These calculated values have been blurred a little, so none is exact

Ga incorporated on the Hf sublattice (Ga_Hf) in ordered Hf0.5Zr0.5O2 [Pc, #7] (atomically ordered alloy) was studied in approximate HSE06 hybrid DFT (remark: the host may rearrange around Ga_Hf(+1)), where its transition level above valence band (+1/0) equals 0.64 eV.
Y on Al's site next to interstitial O in α-Al2O3 [R-3c] was studied in approximate HSE06 hybrid DFT, where its transition level above valence band (+2/+1) equals -0.15 eV.
Within approximate HSE06 hybrid DFT, P on Si's site next to P on Si's site in 4H-SiC [P63mc] is found to have a transition level above valence band (+2/+1) of 2.57 eV.
A Ti–Zr defect pair (Ti_Hf–Zr_Hf) in o-HfO2 [Pca2_1, #29] was studied in approximate HSE06 hybrid DFT, where its transition level above valence band (0/-1) equals 4 eV.
Within approximate HSE06 hybrid DFT, a Cd–In defect pair (Cd_Ga–In_Ga) in wurtzite GaN [P6_3mc, #186] is found to have a transition level above valence band (+1/0) of -0.23 eV.